Zr7Mg4Ru (P-3m1, #164) by ML-DFT-r2SCAN => −Re(ε)/Im(ε) at a wavelength of 633 nm 0.21
Rb3Ga18Ge5C2 (P-3m1, #164) by ML-DFT-r2SCAN => vibrational contribution to the free energy at 50 K 31.6 meV per atom